Calculated results with some random noise added

wurtzite GaN (#186), Oᵢ diffusion, charge state 0 by approximate r2SCAN -> migration barrier (within the (0 0 1) plane) 1.95 eV
2H-MoS₂, complex of rhenium replacing molybdenum and phosphorus replacing sulfur by approximate HSE06 (remark: the donor level of Re_Mo is probably too deep) -> binding energy (positive if they attract) (between neutral defects) 1.54 eV
monoclinic ZrO₂, complex of hafnium replacing zirconium and gallium replacing zirconium by approximate HSE06 (remark: the host may rearrange around Ga_Zr–Hf_Zr(+1); the host may rearrange around Ga_Zr–Hf_Zr(+2)) -> transition level above valence band (+2/+1) 0.41 eV
sinoite (Si₂N₂O), complex of a missing oxygen atom and antisite nitrogen on the oxygen sublattice by approximate HSE06 -> binding energy (positive if they attract) (between neutral defects) 0.08 eV
zinc-blende ZnTe (#216), Beᵢ diffusion, charge state +2 by approximate HSE06 -> migration barrier (in all three dimensions) 0.98 eV
bromellite (BeO), complex of hydrogen at an interstitial site and hydrogen at an interstitial site by approximate HSE06 -> binding energy (positive if they attract) (H_i(-1) + H_i(-1) → H_i–H_i(-2)) -0.18 eV
YOF (R-3m), C migration by the interstitial mechanism, rhombohedral, charge +4 by approximate HSE06 (remark: In r2SCAN a form with the displaced host atom further from the guest, or the host further rearranged, lies up to 0.2 eV below the lowest compact form; In r2SCAN the search met a form with two or more host atoms on other elements' sites, 1.8 eV under the path's top) -> migration barrier (within the (0 0 1) plane) 1.54 eV
C (#227), oxygen at a substitutional site by approximate HSE06 -> transition level above valence band (0/-1) 4.18 eV
hexagonal BN (#194), Siᵢ diffusion, charge state +2 by approximate HSE06 -> migration barrier (within the (0 0 1) plane) 0.44 eV
Ge-I, complex of a germanium vacancy and phosphorus at a substitutional site by approximate HSE06 -> transition level above valence band (-2/-3) 0.52 eV
baddeleyite-type HfO₂, complex of fluorine at an interstitial site and scandium replacing hafnium by approximate HSE06 (remark: Sc_Hf–F_i(0) can rearrange into a lower defect; the host may rearrange around Sc_Hf–F_i(0); Sc_Hf–F_i can rearrange into a lower defect; the host may rearrange around F_i(0); F_i can rearrange into a lower defect) -> binding energy (positive if they attract) (between neutral defects) 0.6 eV
4H-SiC (#186), complex of beryllium replacing silicon and boron replacing carbon by approximate HSE06 (remark: B_C–Be_Si can rearrange into a lower defect) -> transition level above valence band (-1/-2) 1.98 eV
rutile TiO₂, complex of niobium replacing titanium and fluorine replacing oxygen by approximate HSE06 (remark: sensitive to the host's soft mode) -> binding energy (positive if they attract) (F_O(+1) + Nb_Ti(+1) → F_O–Nb_Ti(+2)) -0.22 eV
bixbyite Y₂O₃ (#206), yttrium-vacancy-assisted migration of yttrium-site lanthanum, charge state -3 by approximate HSE06 -> migration barrier (in all three dimensions) 3 eV
zincite (ZnO), complex of a missing oxygen atom and lithium replacing zinc by approximate HSE06 (remark: a level of Li_Zn(0) may be missing; Li_Zn probably holds its hole too weakly here) -> binding energy (positive if they attract) (between neutral defects) 2.09 eV
InGaZnO₄ (#10), complex of fluorine at an interstitial site and nitrogen replacing oxygen, chemically ordered alloy by approximate HSE06 (remark: N_O–F_i can rearrange into a lower defect; F_i can rearrange into a lower defect) -> binding energy (positive if they attract) (N_O(-1) + F_i(-1) → N_O–F_i(-2)) -0.77 eV
beta-Ga₂O₃ (#12), complex of a missing oxygen atom and zirconium replacing gallium by approximate HSE06 (remark: Zr_Ga–v_O(+3) has rearranged away from the named sites) -> binding energy (positive if they attract) (Zr_Ga(+1) + v_O(+2) → Zr_Ga–v_O(+3)) -0.97 eV
zircon-type ZrSiO₄ (#141), Sᵢ diffusion, charge state +2 by approximate HSE06 -> migration barrier (along [0 0 1]) 1.82 eV
α-quartz GeO₂ (#152), Fᵢ diffusion, charge state -1 by approximate r2SCAN -> migration barrier (along [0 0 1]) 0.28 eV
zinc-blende ZnS, complex of a missing zinc atom and silver replacing zinc by approximate HSE06 (remark: the host may rearrange around Ag_Zn–v_Zn(0); Ag_Zn–v_Zn can rearrange into a lower defect) -> transition level above valence band (0/-1) 0.04 eV
α-quartz SiO₂, complex of copper at an interstitial site and nitrogen replacing oxygen by approximate HSE06 (remark: the host may rearrange around N_O–Cu_i(-2); the host may rearrange around Cu_i(-1)) -> binding energy (positive if they attract) (N_O(-1) + Cu_i(-1) → N_O–Cu_i(-2)) 0.45 eV
cubic BAs (#216), complex of silicon replacing boron and silicon replacing boron by approximate HSE06 -> binding energy (positive if they attract) (Si_B(+1) + Si_B(+1) + e⁻ → Si_B–Si_B(+1)) 0.05 eV
zinc-blende GaAs (F-43m), As on Ga's site next to Cu on Ga's site by approximate HSE06 (remark: at or just beyond a band edge in HSE06) -> transition level above valence band (-1/-2) 1.06 eV
tungstenite (WS₂) (#194), complex of a missing sulfur atom and molybdenum replacing tungsten by approximate HSE06 -> binding energy (positive if they attract) (Fermi level at the valence band's top) 0.09 eV